Estimated by a model fitted to DFT

Q: What does estimated HSE06 give for a Ti_W substitution beside substitutional Be on the W sublattice in 2H-WS2 (P63/mmc) (remark: shallow levels aren't counted)?
A: The (-2/-3) level measured from the valence band maximum is 1.33 eV.

Q: What does estimated HSE06 give for As replacing an O atom next to interstitial F in monoclinic HfO2 (remark: shallow levels aren't counted)?
A: The position of the 0/-2 level above the VBM is 3.09 eV.

Q: What does ML-predicted HSE06 give for the Te_O substitutional defect paired with the Sc_Be substitutional defect at nearest-neighbour distance in bromellite (BeO) (remark: shallow levels aren't counted)?
A: The ε(+2/+1) − E_V is 1.71 eV.

Q: What does ML-predicted HSE06 give for a complex of a Lu_La substitution and a F interstitial in rhombohedral LaAlO3 (R-3c) (remark: shallow levels aren't counted)?
A: The location of ε(+1/0) above the valence band edge is 0.53 eV.

Q: What does ML-HSE06 give for a nearest-neighbor pair of an iron atom at an interstitial site and the arsenic vacancy in zinc-blende GaAs (F-43m) (remark: shallow levels aren't counted)?
A: The (+2/+1) level measured from the valence band maximum is 0.14 eV.

Task: estimate the ML-HSE06 result for substitutional Si on the C site paired with the Re_Si substitutional defect at nearest-neighbour distance in 4H-SiC (remark: shallow levels aren't counted).
Answer: energy of the +2/+1 transition above the valence band top 0.97 eV

Q: What does ML-predicted HSE06 give for a nearest-neighbor pair of Si substituting for Ce and In at a Ce site in ceria (CeO2) (Fm-3m) (remark: shallow levels aren't counted)?
A: The position of the +2/+1 level above the VBM is 0.55 eV.

Task: estimate the ML-predicted DFT-HSE06 result for interstitial vanadium complexed with a B-for-Si substitution in beta-Si3N4 (P6_3/m, hexagonal) (remark: shallow levels aren't counted).
Answer: trap level Et − Ev (+/0) 3.11 eV

Q: What does ML-estimated HSE06 give for the Si vacancy and substitutional Se on the Ge site side by side in SiGe, ordered as zinc blende (the real alloy is random) (remark: shallow levels aren't counted)?
A: The transition level above valence band (-1/-2) is 0.92 eV.

Q: What does surrogate HSE06 give for the nearest-neighbour pair of O at a site normally held by In and one Si atom in place of a host O atom in InGaZnO4 (P2/m) (an ordered alloy) (remark: shallow levels aren't counted)?
A: The E(+2/+1) − E_VBM is 2.13 eV.

Q: What does surrogate HSE06 give for an Al_Zr substitution paired with iron at a hafnium site in Hf0.5Zr0.5O2 in hafnia's polar orthorhombic form, with Hf and Zr in alternate (001) planes (remark: shallow levels aren't counted)?
A: The ε(-2/-3) referenced to the valence band edge is 3.44 eV.

Task: estimate the ML-predicted HSE06 result for a complex of Se at an O site and a Cr atom at an interstitial site in hexagonal La2O3 (remark: shallow levels aren't counted).
Answer: thermodynamic +6/+5 level above the valence band 1.08 eV

Task: estimate the estimated HSE06 result for the nearest-neighbour configuration of Si substituting for Ga and a single Cu interstitial in monoclinic Ga2O3 (remark: shallow levels aren't counted).
Answer: +2/0 level, VBM-referenced 3.7 eV

Task: estimate the ML-HSE06 result for P on Si's site next to interstitial Mn in silicon (remark: shallow levels aren't counted).
Answer: +1/0 level relative to the VBM 0.87 eV

Task: estimate the ML-HSE06 result for the nearest-neighbour configuration of the O monovacancy and a single Mn interstitial in monoclinic ZrO2 (remark: shallow levels aren't counted).
Answer: -1/-2 level relative to the VBM 5.08 eV

Task: estimate the ML-HSE06 result for substitutional Zn on the Al site as a nearest neighbour of substitutional Si on the Al site in wurtzite AlN (remark: shallow levels aren't counted).
Answer: thermodynamic charge transition level (+1/0) from the valence band 0.41 eV

Q: What does ML-predicted HSE06 give for a Ti atom occupying a Ga site beside In substituting for Ga in wurtzite GaN (remark: shallow levels aren't counted)?
A: The transition level above valence band (+1/0) is 2.88 eV.

Q: What does ML-predicted HSE06 give for the V_Sc defect immediately neighbouring the Cl interstitial in bixbyite Sc2O3 (remark: shallow levels aren't counted)?
A: The -2/-3 ionization level above the VBM is 4.26 eV.

Q: What does ML-HSE06 give for the 1NN complex of an extra Cr atom between lattice sites with substitutional Sn on the Al site in alpha-Al2O3 (R-3c) (remark: shallow levels aren't counted)?
A: The ε(-1/-2) referenced to the valence band edge is 7.75 eV.

Q: What does estimated HSE06 give for the Ta_Mo-Zr_Mo complex in 2H-MoS2 (P63/mmc) (remark: shallow levels aren't counted)?
A: The transition level above valence band (-1/-2) is 0.2 eV.

Task: estimate the ML-predicted HSE06 result for one F atom in an interstitial position adjacent to Re occupying one Zn site in zinc-blende ZnTe (remark: shallow levels aren't counted).
Answer: thermodynamic charge transition level (0/-1) from the valence band 1.52 eV

Task: estimate the ML-HSE06 result for a nearest-neighbor pair of tin in place of one oxygen atom and antimony on the tin site in tetragonal rutile SnO2 (remark: shallow levels aren't counted).
Answer: +3/+2 level, VBM-referenced 1.59 eV

Task: estimate the ML-predicted HSE06 result for a nearest-neighbor pair of magnesium in place of one gallium atom and substitutional arsenic on the phosphorus sublattice in zinc-blende GaP (remark: shallow levels aren't counted).
Answer: thermodynamic charge transition level (0/-1) from the valence band 0.13 eV

Q: What does ML-HSE06 give for the Sr-on-B substitution in the first coordination shell of Sr substituting for B in cubic BN (remark: shallow levels aren't counted)?
A: The 0/-1 charge-state transition energy above the VBM is 2 eV.

Q: What does ML-HSE06 give for a complex of Li replacing a Ge atom and Te on the O site in argutite (GeO2) (remark: shallow levels aren't counted)?
A: The +3/+1 level relative to the VBM is 1.25 eV.

Q: What does ML-predicted HSE06 give for Ge on Hf's site next to interstitial O in HfSiO4 (I41/amd) (remark: shallow levels aren't counted)?
A: The ε(-2/-4) above the valence band maximum is 5.53 eV.